Q: What does ML-r2SCAN give for BeZnSi3O8 (P-1)?
A: The me* is 0.52 m_e.

Task: estimate the ML-r2SCAN+rVV10 result for the Tl(0001)–single-layer MoSi2N4 interface.
Answer: Wad (unrelaxed) 0.33 J/m²

Q: What does ML-r2SCAN give for the neutral point defect V_Nb in face-centered cubic Nb (Nb-rich conditions)?
A: The defect formation enthalpy ΔHf is 2.77 eV.

Task: estimate the ML-HSE06 result for the point defect Ge_As in KAsF6 (R-3m) (remark: further charges may be stable).
Answer: E(0/−) - E_VBM 2.14 eV

Task: estimate the ML-r2SCAN+rVV10 result for Sr3Ca4HgS11 (Pca2_1).
Answer: modulus of elasticity in shear 26.0 GPa

Task: estimate the ML-PBEsol result for Ta3AsS3 (1 0 0) (P2_1/m).
Answer: work function 4.77 eV

Q: What does ML-r2SCAN give for the (10-14) surface of Nb2Mn3Ir (R-3m)?
A: The work function is 4.03 eV.

Q: What does ML-r2SCAN give for the InGaP2(110)–Ni2Ga3 interface?
A: The interfacial energy is 1.01 J/m².

Q: What does ML-r2SCAN give for LiGaMo2S8 (P-1) (remark: without LO-TO splitting)?
A: The highest phonon wavenumber at q = 0 (without LO–TO splitting) is 511 cm⁻¹.

Task: estimate the ML-r2SCAN+rVV10 with HSE06 band edges result for rhombohedral SmSI(0001) on tetragonal TmOI(001) (remark: 4f levels left out).
Answer: valence band discontinuity ΔEv (positive if higher in SmSI) -0.03 eV

Q: What does ML-HSE06 give for Pb3O5 (C2/c)?
A: The me* is 0.87 m_e.

Task: estimate the ML model of a dielectric-dependent hybrid + spin-orbit coupling result for the interface of Y0.5Bi0.5Al0.5Lu0.5O3 with LaGaO3 (substrate: NdLuO3(001)) (remark: this method failed a lab check).
Answer: conduction band discontinuity ΔEc (positive if higher in LaGaO3) 0.40 eV

Task: estimate the ML-r2SCAN with HSE06 band edges result for Ho on V's site in TlV3O9 (C2/c) (in the growth that favours it most) (remark: further charges may be stable).
Answer: formation energy (EF = Eg/2) 3.94 eV

Task: estimate the ML-r2SCAN+rVV10, quasi-harmonic to first order result for α-Mg2GeO4.
Answer: direction-averaged linear expansion coefficient αL(300 K) computed with the r2SCAN functional 9.4 ppm/K

Task: estimate the ML-r2SCAN with HSE06 band edges result for the point defect S_Cu in CuCrTiS4 (Pnma) (in the growth limit that most favours this defect) (remark: further charges may be stable).
Answer: formation energy (EF = Eg/2) 1.66 eV

Task: estimate the ML-r2SCAN with HSE06 band edges result for the H-terminated diamond(111)–ScPd2Ga interface (remark: this method failed a lab check).
Answer: n-type Schottky barrier height 4.60 eV